Formula, Symmetry, Theory, Result
TbRuGa, Pnma, ML-r2SCAN, width of the hyperbolic frequency range 0.000 eV
LaTi₂Pd₂, C2/m, ML-r2SCAN, R(633 nm) 57.2 %